crystal, symmetry, system, theory, remark, result
film of orthorhombic LaRh(001) on trigonal ZrSe2(0001), -, -, ML-r²SCAN+rVV10 with HSE06 band edges, this method failed a lab check, n-type Schottky barrier height 0.14 eV
Ca2PtSi3, P6/mmm, -, ML-DFT-r2SCAN, -, estimated electronic band gap 0.00 eV
indium niobium oxide In4Nb3O6, P-6m2, -, ML-r²SCAN+rVV10, -, estimated electronic band gap 0.00 eV
Nb3Pt on amorphous Al2O3, -, -, ML-DFT-r2SCAN, a learned potential made the glass; this method failed a lab check, effective work function (EWF) 4.02 eV
Ce5GeLa2, I4/mcm, -, ML-DFT-r2SCAN, -, formation enthalpy -0.21 eV atom⁻¹
Mg-Ta-Rh-Ir compound MgTaRhIr, F-43m, (111) surface plane, ML-RPBE, -, RPBE-calculated adsorption energy E_ads for OH -1.26 eV
CaSn(PO4)2, C2/m, "(11-2) surface, from the bulk band edges", ML-DFT-HSE06, -, ionization potential (IP) 8.98 eV
Ag2O5SbSc, C2, "V_Ag defect, in the growth that favours it most", ML-r²SCAN with HSE06 band edges, further charges may be stable, ΔHf (EF = E_VBM + Eg/2) 0.57 eV
two-layer Zr5P2Te4, -, -, ML-r²SCAN+rVV10, this method failed a lab check, separation work 0.381 J/m2
platinum magnesium sulfide PtMg2S2, R-3, (10-14) surface plane, ML-r²SCAN+rVV10, -, surface formation energy 0.69 J/m2
lithium barium fluoride Li2BaF4, Cmmm, -, ML-r²SCAN+U, without LO-TO splitting, top zone-centre optical mode 494 1/cm
AtCl4K5, R-3m, -, ML-r²SCAN+rVV10, -, formation enthalpy -2.10 eV atom⁻¹
Zr-Ti-Zn compound Zr4TiZn, Cmmm, -, ML-HSE06+D3, -, estimated electronic band gap 0.00 eV
Ho3ReO7, C2221, -, ML-DFT-r2SCAN, -, shear elastic modulus 83 GPa
F2Ge, P41212, -, ML-DFT-HSE06, -, ion-clamped dielectric constant 2.86
Cs2N2Sm6Te7, C2/m, -, ML-DFT-HSE06, 4f levels left out, estimated electronic band gap 1.51 eV
Pa-Nb-Zn compound Pa2NbZn3, P4/mmm, -, ML-DFT-r2SCAN, -, estimated electronic band gap 0.00 eV
"silicon tungsten lanthanum oxide glass (W/(Si+W+La) = 0.36, La/(Si+W+La) = 0.19)", -, -, ML-DFT-r2SCAN, a learned potential made the glass, static dielectric constant 8.4
Cu, -, dilute Rh solute, ML-DFT-r2SCAN, -, heat of solution ΔH_sol from the pure element 0.00 eV
NaMgInSb2, P2/m, -, ML-r²SCAN+rVV10, -, estimated electronic band gap 0.47 eV
hafnium zirconium manganese carbide Hf2ZrMn3C3, P-62m, -, ML-DFT-r2SCAN, -, shear elastic modulus 137 GPa
C12H7Br3S, P-1, -, ML-r²SCAN+rVV10, -, bulk modulus B0 11.5 GPa
La0.5Y0.5InO3/LaYO3 on Ba0.5Pb0.5SnO3(001), -, -, an ML model of a dielectric-dependent hybrid+SOC, this method failed a lab check, valence-band offset (La0.5Y0.5InO3 minus LaYO3) 0.14 eV
barium magnesium oxide Ba6Mg5O15, C2, -, ML-DFT-HSE06, -, estimated electronic band gap 4.03 eV
GaAs(110)/IrSn interface, -, -, ML-DFT-r2SCAN, -, interface energy 0.77 J/m2
GaSe2Zn, P4/mmm, -, ML-DFT-r2SCAN, -, bulk modulus B0 75 GPa
"film of rhombohedral BaNiF6(11-20) on cubic perovskite RbCaF3(110), coincidence cell 2", -, -, ML-r²SCAN+rVV10, this method failed a lab check, interface separation energy 0.65 J/m2
copper sodium iodide CuNaI4, C2/c, -, ML-r²SCAN+rVV10, -, estimated electronic band gap 0.35 eV
Sr2GaFe3O8, P63, -, ML-DFT-r2SCAN, -, direction-averaged phonon thermal conductivity of the isotopically pure crystal at 300 K from the Boltzmann transport equation with r2SCAN 1.50 W/(m·K)
Na2Hg3S4, Pbca, -, ML-r²SCAN+rVV10, -, shear elastic modulus 11.6 GPa
"I4/mcm Fe2B(101) on Fm-3m Cu(110), fit 3", -, -, ML-r²SCAN+rVV10, this method failed a lab check, interface separation energy 3.61 J/m2
LiPaN2, P2/m, "(100) surface, from the bulk band edges", ML-DFT-r2SCAN, -, ionization potential (IP) 3.43 eV